Predictions of a model fitted to DFT for materials that may not exist (not calculations)

In0.1875Al0.8125As/MgS0.8125Se0.1875 on InP(001) | ML-HSE06+SOC | estimated bandgap of In₀.₁₈₇₅Al₀.₈₁₂₅As 1.81 eV
Sr₅YAg₂ in Immm | ML-DFT-r2SCAN | elastic stiffness C33 33 GPa
Ra2TaWO6 in Fm-3m, at 300 K | ML-r2SCAN+U | heat-capacity-weighted phonon–phonon linewidth in per cent of frequency 1.11
V₆ZnGa in Pm-3 | ML-DFT-r2SCAN | logarithmic derivative of the magnetic moment with respect to volume 3.03
potassium tetraperoxoniobate (K₃Nb(O₂)₄) in I-42m | ML-r2SCAN shifted to the HSE06 gap | index of refraction n for 589 nm light 1.72
Al2GaCl9 in Pma2 | ML-r2SCAN+U+rVV10 | estimated volume deformation potential of the minimum direct band gap 0.40 eV
MnSi₂P₄ in Cm | ML-DFT-r2SCAN | Young's modulus of elasticity 208 GPa
C₈H₁₂F₂O₄S₂Cu in P2₁ | ML-r2SCAN+rVV10 shifted to the HSE06 gap | Abbe number 41.9
perovskite samarium chromite | ML-r2SCAN+U | shear sound velocity 3.76 km s⁻¹
MgSc₇Br₁₂ in R-3, (11-20)-oriented surface | ML-r2SCAN+rVV10 | mean in-plane tensile surface stress 0.04 N/m
Sc₂IrAl₃ in R-3m | ML-DFT-r2SCAN | ρ 5.86 g cm⁻³
Y₂Mo₂Ge₂N in I4/mmm | ML-DFT-r2SCAN | colour parameter L* 76.1
ScBiO4 in Cmmm | ML-r2SCAN+U and HSE06 | ε_ionic 12.4
LaMg₄Ag₂ in P4₂/mnm | ML-DFT-r2SCAN | ρ_0λ product 17.6 ×10⁻¹⁶ Ω m²
FeSc₂Te₄ in C2/m | ML-r2SCAN and PBEsol+U | refractive index (RI) 3.96
BaMg₁₀AlGa in Fmmm | ML-DFT-r2SCAN | absorptive part ε_2 of the complex permittivity for 633 nm light 20.7